## C9H15GdO12 in Cc, interstitial H, in the growth that favours it most
ML-r²SCAN with HSE06 band edges results
remark: further charges may be stable
midgap formation energy: 1.40 eV